Estimates for ideal, clean interfaces

We ran estimated r2SCAN+rVV10 on Pt(001) on MoSi-ended Mo3Si(001) (A15 structure) (remark: this method has passed no lab check, and failed one on pairs that react) and found that its ideal work of separation (W_sep) is 4.9 J m⁻².